Surrogate-model predictions

formula; theory; work of separation [J/m²]
Ca2Ge (100) [Pnma] with a PbS (100) [Fm-3m] overlayer; ML-predicted r2SCAN+rVV10; 1.03